A fitted model's guesses for known or invented materials (not calculations)

When triclinic RaMgZr7O16 in P1 is calculated with ML-PBE0, the static εr is 19.8. We ran ML-r2SCANh on orthorhombic Li3SbO4 in Cmce and found that its static εr is 12.0. We ran ML-r2SCAN and r2SCAN+rVV10 on tetragonal Sr9Hf2ThP10 in I41/amd and found that its static εr is 17.6. We ran ML-r2SCAN and r2SCAN+rVV10 on monoclinic Ag3La2BiTe6 in C2 and found that its static εr is 31.0.